A fitted model's guesses for real and hypothetical materials.

When H30C29N2O9 (space group P2/c) is calculated with ML-r²SCAN shifted to the HSE06 gap, the refractive index at 589 nm (along c) is 1.78. We ran ML-r²SCAN shifted to the HSE06 gap+SOC on BiLaO3 (space group R3c) and found that its refractive index at 589 nm (along c) is 2.25.